Estimated by a model fitted to DFT

According to ML-estimated r²SCAN+rVV10, the Co₂FeAl(111) (Fm3̄m)/Mo₃Si(111) (Pm3̄n) interface has a work of separation of 5.42 J m⁻². At the ML-estimated r²SCAN+rVV10 level, the NbSi₂(101̄0) (P6₂22)/Pd₂₀Te₇(011̄2) (R3̄) interface shows a work of separation of 3.21 J m⁻². According to ML-estimated r²SCAN+rVV10, the Al(111) (Fm3̄m)/Ca₂ZnN₂(110) (I4/mmm) interface (remark: this method failed a lab check: work of separation) has a work of separation of 1.45 J m⁻². According to ML-estimated r²SCAN+rVV10, the TlInTe₂(110) (I4/mcm)/CdSiAs₂(110) (I4̄2d) interface has a work of separation of 0.95 J m⁻². At the ML-estimated r²SCAN+rVV10 level, the Na(110) (Im3̄m)/MgF₂(110) (P4₂/mnm) interface (remark: this method failed a lab check: work of separation) shows a work of separation of 0.57 J m⁻². At the ML-estimated r²SCAN+rVV10 level, Cmcm CaAg(111) on Fm-3m CaSe(100) (remark: this method failed a lab check: work of separation) shows a work of separation of 0.59 J m⁻². At the ML-estimated r²SCAN+rVV10 level, P-3m1 Co2AlSi2(01-11) on R-3m Bi2Se3(0001) (remark: this method failed a lab check: work of separation) shows a work of separation of 0.67 J m⁻². At the ML-estimated r²SCAN+rVV10 level, the CoSi(110) (P2₁3)/NdPt₂(110) (Fd3̄m) interface shows a work of separation of 3.21 J m⁻². At the ML-estimated r²SCAN+rVV10 level, the Y₃Ge₅(010) (Fdd2)/MoO₂(100) (P4₂/mnm) interface shows a work of separation of 1.82 J m⁻². At the ML-estimated r²SCAN+rVV10 level, the CoSi(100) (P2₁3)/V(110) (Im3̄m) interface shows a work of separation of 4.9 J m⁻². According to ML-estimated r²SCAN+rVV10, the NdZn(100) (Pm3̄m)/Mg₂V₂O₇(001) (P1̄) interface (remark: this method failed a lab check: work of separation) has a work of separation of 1.68 J m⁻². According to ML-estimated r²SCAN+rVV10, P63/mmc AuSn(10-10) on P63/mmc Pt2Si3(0001) has a work of separation of 1.8 J m⁻². According to ML-estimated r²SCAN+rVV10, the Nb₂AlC(0001) (P6₃/mmc)/LuIr₂(100) (Fd3̄m) interface has a work of separation of 4.97 J m⁻². At the ML-estimated r²SCAN+rVV10 level, the Cd(101̄0) (P6₃/mmc)/SiC(111)A (F4̄3m) interface (remark: this method failed a lab check: work of separation) shows a work of separation of 2.12 J m⁻². According to ML-estimated r²SCAN+rVV10, the Ti₃InN(100) (Pm3̄m)/Cu₂ZnSiTe₄(001) (I4̄2m) interface (remark: this method failed a lab check: work of separation) has a work of separation of 2.47 J m⁻². According to ML-estimated r²SCAN+rVV10, the NbIr(101) (P4/mmm)/BeO(112̄0) (P6₃mc) interface (remark: this method failed a lab check: work of separation) has a work of separation of 1.02 J m⁻². At the ML-estimated r²SCAN+rVV10 level, the Co₂AlSi₂(0001) (P3̄m1)/Mg₃Sb₂(0001) (P3̄m1) interface (remark: this method failed a lab check: work of separation) shows a work of separation of 1.3 J m⁻². According to ML-estimated r²SCAN+rVV10, the Ag₂O₃(010) (Fdd2)/Cs₂PtC₂(101̄0) (P3̄m1) interface has a work of separation of 1.24 J m⁻². According to ML-estimated r²SCAN+rVV10, RuAl(110) on Ta-ended Ta2N(10−11) (ε-Fe2N structure) (remark: this method has passed no lab check, and failed one on pairs that react) has a work of separation of 4.57 J m⁻². According to ML-estimated r²SCAN+rVV10, the ZrSi₂(001) (Cmcm)/FePt(100) (P4/mmm) interface has a work of separation of 3.72 J m⁻². At the ML-estimated r²SCAN+rVV10 level, the NiF₂(101) (P4₂/mnm)/Cu₂CdSiTe₄(110) (I4̄2m) interface shows a work of separation of 0.41 J m⁻². At the ML-estimated r²SCAN+rVV10 level, the TiB₂(101̄2) (P6/mmm)/Zn₂SnO₄(001) (Imma) [spinel (100)] interface (remark: this method failed a lab check: work of separation) shows a work of separation of 3.01 J m⁻². According to ML-estimated r²SCAN+rVV10, the YSi(001) (Cmcm)/VTc(110) (Pm3̄m) interface has a work of separation of 3.17 J m⁻². According to ML-estimated r²SCAN+rVV10, the Pd₂B(101) (Pnnm)/K₂Se(110) (Fm3̄m) interface (remark: this method failed a lab check: work of separation) has a work of separation of 0.94 J m⁻².